formula & symmetry & system & theory & remark & result \\
\hline
Ac3Ti2Fe3IrO18 & P312 & - & ML-hybrid DFT (HSE06) & - & predicted E$_g$ 1.6 eV \\
Sr$_6$As$_3$O(110) surface & Cmc2$_1$ & - & ML-r2SCAN+rVV10 & - & surface energy γ 0.5 J/m^2 \\
CuBaP$_2$O$_7$ & P$\bar{1}$ & - & ML-DFT (r2SCAN) & - & E$_f$ -2.5 eV per atom \\
Hf$_{0.63}$Ta$_{0.22}$Ba$_{0.15}$O$_{1.96}$ glass & - & - & ML-r2SCAN+rVV10 & a learned potential made the glass & density 8.4 g/cm^3 \\
As$_{0.33}$Al$_{0.25}$Te$_{0.22}$S$_{0.2}$ glass & - & - & ML-r2SCAN+rVV10 & a learned potential made the glass & formation energy relative to the pure elements -0.4 eV per atom \\
K3LiSi4 & P21/c & - & ML-DFT (r2SCAN) & - & E$_f$ -0.2 eV per atom \\
Ra2PbTiO6 & Fm-3m & neutral O vacancy, O-rich & ML-DFT (r2SCAN) & - & ΔE$_f$ 2.0 eV \\
VU$_2$ & C2/m & - & ML-r2SCAN+rVV10 & - & direction-averaged coefficient of linear thermal expansion (CLTE) at 300 K 8 ppm/°C \\
(10-1)-oriented RbEuAsSe3 surface & P21/c & - & ML-r2SCAN+rVV10 & - & ionisation energy 2.7 eV \\
Zn$_4$Se$_3$Te & P$\bar{4}$3m & Se$_\text{Zn}$ & ML-hybrid DFT (HSE06) & further charges may be stable & (+/0) thermodynamic transition level above the valence band edge 0.4 eV \\
BePt$_{12}$In$_3$(001) surface & P4/mmm & - & ML-DFT (r2SCAN) & - & vacuum work function 4.8 eV \\
ZrW2O6 & C2/m & - & ML-hybrid DFT (HSE06) & - & predicted E$_g$ 0.9 eV \\
CaCN$_2$ (01$\bar{1}$2) [R$\bar{3}$m] with a TiRu (110) [Pm$\bar{3}$m] overlayer & - & - & ML-r2SCAN+rVV10 with HSE06 band edges & this method failed a lab check & n-SBH 1.8 eV \\
S$_{0.71}$As$_{0.29}$ glass & - & - & ML-r2SCAN+D3 & a learned potential made the glass & predicted electronic band gap ignoring tail states 2.2 eV \\
Ta$_6$Nb$_2$V$_3$Ge$_4$B$_3$(111) surface & Pmmn & - & an ML model of the study of adsorption in HSE06+D4 (starting from r2SCAN's structures) & - & energy change on hydrogen adsorption using the HSE06 hybrid functional with Grimme's D4 dispersion -1.3 eV \\
LiDy2Sc & Fm-3m & - & ML-DFT (PBEsol) & - & bulk modulus B$_0$ 39 GPa \\
TlMgB$_5$O$_{10}$ & P2$_1$/c & - & ML-DFT (r2SCAN) & - & hole effective mass m$_p$* 9 m_e \\
LaMgMnPt$_{12}$Rh & P4/mmm & - & ML-DFT (r2SCAN) & - & bulk modulus B$_0$ 206 GPa \\
amorphous Al0.9Y0.1O1.5 on monolayer WSe2 & - & - & ML-r2SCAN with hybrid band edges & a learned potential made the glass; this method failed a lab check & conduction band offset (Al$_{0.9}$Y$_{0.1}$O$_{1.5}$ minus WSe$_2$) 1.5 eV \\
Y2MgTeW3O16 & Cmcm & - & ML-DFT (r2SCAN) & - & hole effective mass m$_p$* 4 m_e \\
Mg$_2$Ta$_2$O$_7$ & Fd$\bar{3}$m & - & ML-hybrid DFT (HSE06) & - & static dielectric constant ε$_0$ 95 \\
AgPSe3 & C2/m & - & ML-r2SCAN+rVV10 & without LO-TO splitting & ω$_{max}$(Γ) 471 cm^-1 \\
Al$_{0.5625}$Ga$_{0.4375}$As$_{0.6875}$P$_{0.3125}$/Si$_{0.1875}$Ge$_{0.8125}$ on a (001) Si$_{0.25}$Ge$_{0.75}$ substrate & - & - & ML-HSE06 + spin-orbit coupling & this method failed a lab check & valence band offset ΔE$_v$ (positive if lower in Si$_{0.1875}$Ge$_{0.8125}$) -0.9 eV \\
Pd$_2$AsO$_4$ & P$\bar{1}$ & - & ML-hybrid DFT (HSE06) & - & predicted E$_g$ 0.1 eV \\
Zn$_2$GeP$_2$Se & I$\bar{4}$m2 & Pd$_\text{Zn}$ & an ML model of the study of a defect (r2SCAN+rVV10, against HSE06's band edges) & further charges may be stable & defect formation energy (DFE) with E$_F$ at the center of the band gap, under defect-favoring growth conditions 1.7 eV \\
Te & R$\bar{3}$m & dilute-limit Pd incorporation & ML-r2SCAN+rVV10 & - & solution enthalpy referenced to the pure solute element -0.6 eV \\
Al (111) [Fm$\bar{3}$m] grown on Ba$_2$Bi$_2$O$_5$ (10$\bar{1}$) [P2$_1$/c] & - & - & ML-r2SCAN+rVV10 & this method failed a lab check & work of interfacial separation 1.0 J/m^2 \\
Se$_{0.66}$Ga$_{0.13}$Te$_{0.12}$Sn$_{0.09}$ glass & - & - & ML-r2SCAN+rVV10 & a learned potential made the glass & Young modulus 20 GPa \\
Zn$_9$GaFe$_4$Pt$_2$Rh$_8$ & P4/mmm & - & ML-DFT (r2SCAN) & - & E$_f$ -0.4 eV per atom \\
Ca10As2S7 & P21/c & - & ML-DFT (r2SCAN) & - & Tr(κ$_L$)/3 of the isotopically pure material at 300 K (BTE, r2SCAN functional) 2.9 W m-1 K-1 \\
silicon barium oxynitride glass (Si$_{0.89}$Ba$_{0.11}$O$_{1.025}$N$_{0.577}$) & - & - & ML-r2SCAN+rVV10 & a learned potential made the glass & formation energy relative to the pure elements -2.3 eV per atom \\
BaAl$_2$P$_2$O$_7$F$_4$ & P$\bar{1}$ & - & ML-DFT (r2SCAN) & - & elastic shear modulus 52 GPa \\